# ML estimates

We ran ML-r²SCAN+rVV10 on ML HfS2 supported on Cu(111) and found that its unrelaxed work of adhesion is 0.96 J/m2.
We ran ML-r²SCAN+rVV10 on ML BiOBr supported on TaC(100) and found that its unrelaxed work of adhesion is 0.47 J/m2.
When ML InSe supported on NiSi2(110) is calculated with ML-r²SCAN+rVV10, the unrelaxed work of adhesion is 0.33 J/m2.
When ML GaSe supported on V(110) is calculated with ML-r²SCAN+rVV10, the unrelaxed work of adhesion is 3.68 J/m2.
We ran ML-r²SCAN+rVV10 on ML WSSe (Se side down) supported on Co(10-10) and found that its unrelaxed work of adhesion is 0.93 J/m2.
We ran ML-r²SCAN+rVV10 on ML PtS2 supported on NbSe2 and found that its unrelaxed work of adhesion is 0.31 J/m2.
We ran ML-r²SCAN+rVV10 on ML antimonene supported on ZrSiS and found that its unrelaxed work of adhesion is 0.29 J/m2.
When ML phosphorene supported on Ta2Se is calculated with ML-r²SCAN+rVV10, the unrelaxed work of adhesion is 0.35 J/m2.
When ML PtSe2 supported on CuZn(110) is calculated with ML-r²SCAN+rVV10, the unrelaxed work of adhesion is 0.92 J/m2.
We ran ML-r²SCAN+rVV10 on ML ZrSe2 supported on HfSiS and found that its unrelaxed work of adhesion is 0.27 J/m2.
When monolayer arsenene on Ti(10-11) is calculated with ML-r²SCAN+rVV10, the unrelaxed work of adhesion is 5.30 J/m2.
We ran ML-r²SCAN+rVV10 on ML MoTe2 supported on NbS2 and found that its unrelaxed work of adhesion is 0.37 J/m2.
We ran ML-r²SCAN+rVV10 on monolayer SnS2 on ZrSiS and found that its unrelaxed work of adhesion is 0.24 J/m2.
When ML SnS2 supported on CoSi2(111) is calculated with ML-r²SCAN+rVV10, the unrelaxed work of adhesion is 0.90 J/m2.
When ML SnS2 supported on PdTe2 is calculated with ML-r²SCAN+rVV10, the unrelaxed work of adhesion is 0.24 J/m2.
We ran ML-r²SCAN+rVV10 on ML MoS2 supported on NiAl(110) and found that its unrelaxed work of adhesion is 0.82 J/m2.
When ML PbI2 supported on TaC(100) is calculated with ML-r²SCAN+rVV10, the unrelaxed work of adhesion is 0.36 J/m2.
When ML PtTe2 supported on PdBi2 is calculated with ML-r²SCAN+rVV10, the unrelaxed work of adhesion is 0.46 J/m2.
We ran ML-r²SCAN+rVV10 on ML MoSSe (S side down) supported on Hf(10-10) and found that its unrelaxed work of adhesion is 4.08 J/m2.
When ML arsenene supported on Ni(111) is calculated with ML-r²SCAN+rVV10, the unrelaxed work of adhesion is 1.70 J/m2.
We ran ML-r²SCAN+rVV10 on ML MoSSe (S side down) supported on Ir(100) and found that its unrelaxed work of adhesion is 1.89 J/m2.
When ML ZrS3 supported on Au(100) is calculated with ML-r²SCAN+rVV10, the unrelaxed work of adhesion is 0.63 J/m2.
When ML ZrS2 supported on Ga(010) is calculated with ML-r²SCAN+rVV10, the unrelaxed work of adhesion is 0.86 J/m2.
We ran ML-r²SCAN+rVV10 on monolayer TiS3 on Al(111) and found that its unrelaxed work of adhesion is 1.41 J/m2.
We ran ML-r²SCAN+rVV10 on monolayer ZrS3 on Fe(110) and found that its unrelaxed work of adhesion is 3.64 J/m2.
When monolayer WSSe (S side down) on Rh(111) is calculated with ML-r²SCAN+rVV10, the unrelaxed work of adhesion is 1.43 J/m2.
When ML PdS2 supported on IrO2(110) is calculated with ML-r²SCAN+rVV10, the unrelaxed work of adhesion is 0.80 J/m2.
We ran ML-r²SCAN+rVV10 on ML WSe2 supported on NiTe2 and found that its unrelaxed work of adhesion is 0.30 J/m2.
When ML BiOI supported on Pt(100) is calculated with ML-r²SCAN+rVV10, the unrelaxed work of adhesion is 0.97 J/m2.
When monolayer SnS2 on ZrSiSe is calculated with ML-r²SCAN+rVV10, the unrelaxed work of adhesion is 0.23 J/m2.
When ML GaTe supported on CoSi2(111) is calculated with ML-r²SCAN+rVV10, the unrelaxed work of adhesion is 0.33 J/m2.